Estimates for ideal, clean interfaces

{"compound": "P63/mmc CrSb(10-10) on Pm-3m KZnF3(110)", "method": "ML-estimated r²SCAN+rVV10", "remark": "this method failed a lab check: work of separation", "ideal work of separation [J/m²]": 0.7}
{"compound": "CdI2-type PdTe2(0001)/hexagonal TaSi2(0001)", "method": "ML-estimated r²SCAN+rVV10", "ideal work of separation [J/m²]": 1.5}